ML-HSE06 gives Zn2SeS [Pna21] an electronic part of the relative permittivity (ε_el) of 5.58. ML-r2SCAN and r2SCAN+rVV10 gives monoclinic BCsP2Rb2 [C2/c] an electronic part of the relative permittivity (ε_el) of 4.06. ML-HSE06 gives cubic BiLuO6Ra2 [Fm-3m] an electronic part of the relative permittivity (ε_el) of 4.32. ML-r2SCAN and r2SCAN+rVV10 gives rhombohedral BrCl2Tb [R-3m] an electronic part of the relative permittivity (ε_el) of 3.09.